Approximate values from a learned model for known or invented materials (not simulated directly):

Ba2Nb2O7 in C2/m, (11-1) surface, from the bulk band edges | ML-HSE06 | ionization potential (IP): 7.3 eV
As$_{2}$CuO$_{6}$Sr$_{2}$ in #14, (0 0 1) slab, from the bulk band edges | ML-HSE06 | ionization potential (IP): 5.6 eV